# Learned estimates of DFT results for materials that may not exist (not calculations)

ML-HSE06+D3 run on TaIn2S6 (P2/m) finished: predicted bandgap = 0.04 eV
ML-HSE06 hybrid DFT run on monoclinic Mg2Au6S11 (C2, No. 5) finished: predicted bandgap = 1.76 eV
an ML model of an optimally tuned hybrid with spin-orbit coupling run on monoclinic K6Si2SnHg3Te12 (C2/m, No. 12) finished: predicted bandgap = 1.65 eV
ML-HSE06 hybrid DFT run on Rb4Sb4Mo3WO24 (P-42m) finished: predicted bandgap = 3.93 eV
ML-HSE06 hybrid DFT run on tetragonal TiSi2W3O3F6 (P4/mbm, No. 127) finished: predicted bandgap = 1.34 eV
ML-HSE06 hybrid DFT run on Hf12H5N5O2S6 (P-1) finished: predicted bandgap = 0.00 eV
ML-HSE06 hybrid DFT run on rhombohedral Tl(CO3)2 (R-3, No. 148) finished: predicted bandgap = 1.28 eV
ML-HSE06+D3 run on As6S5 (P1) finished: predicted bandgap = 2.38 eV
ML-HSE06 hybrid DFT run on neptunocene (C16H16Np) finished: predicted bandgap = 2.92 eV
ML-HSE06 hybrid DFT run on monoclinic La16Mo7TeO48 (Cm, No. 8) finished: predicted bandgap = 4.55 eV
ML-HSE06 hybrid DFT run on Ti3InC2 MAX phase finished: predicted bandgap = 0.00 eV
ML-DD-r2SCANH run on YCu2ScTe4 (P2/m) finished: predicted bandgap = 0.76 eV